{"compound": "Cd₃HgTe₄", "space_group": "P4̄3m, cubic", "system": "Na_Cd", "method": "ML-DFT-HSE06", "remark": "further charges may be stable", "(0/+1) CTL above the VBM [eV]": 0.01}
{"compound": "Bi₂Al₄O₉ (100) [Pbam]/copper gallium sulfide (101) [I4̄2d] stack", "method": "ML-r2SCAN+rVV10 with HSE06 band edges", "valence band offset Ev(Bi₂Al₄O₉) − Ev(CuGaS₂) [eV]": -1.38}
{"compound": "amorphous Sc₂O₃/B₂O₃-doped HfO₂ (9.4 mol% Sc₂O₃ and 1.1 mol% B₂O₃)", "method": "ML-r2SCAN with HSE06's shift", "remark": "a learned potential made the glass; this method failed a lab check", "estimated optical band gap Eg from the Tauc plot [eV]": 5.47}
{"compound": "Fm-3m BaS(100) on P-3m1 Pr2O3(0001)", "method": "ML-r2SCAN+rVV10", "remark": "this method failed a lab check", "W_sep [J m⁻²]": 0.62}